Estimated by a model fitted to DFT

α-SnO in P4/nmm, one P atom in place of a host O atom paired with one Mg atom in place of a host Sn atom at nearest-neighbour distance by ML-HSE06 (remark: shallow levels aren't counted) → 0/-1 level relative to the VBM 0.32 eV
wurtzite BeO in P63mc, complex of Zn substituting for Be and a H atom at an interstitial site by ML-HSE06 → binding energy of the complex formed via Zn_Be(0) + H_i(-1) → Zn_Be–H_i(-1) 0.67 eV
hexagonal La2O3, C_O-Na_La pair by ML-estimated HSE06 (remark: shallow levels aren't counted) → transition level for -3/-4 relative to the VBM 4.18 eV
C in Fd-3m, extra, interstitial Fe atom beside O at a C site by surrogate HSE06 → binding energy with pair and constituents neutral 4.48 eV
zinc-blende BAs, one Mn atom in place of a host B atom and Re substituting for B side by side by estimated HSE06 → pair binding energy for a Fermi level at mid-gap 0.35 eV
zinc-blende GaAs, Sn_Ga-Mn_i complex by ML-estimated HSE06 → binding energy of the +1 complex 0.03 eV
TiO2 in P42/mnm, F substituting O and migrating via a O vacancy with charge +3, rutile by ML-r2SCAN → activation energy for migration 1.04 eV
wurtzite GaN in P63mc, interstitial Ga atom next to a single Cl atom replacing N by ML-estimated HSE06 (remark: shallow levels aren't counted) → energy of the +1/0 transition above the valence band top 3.14 eV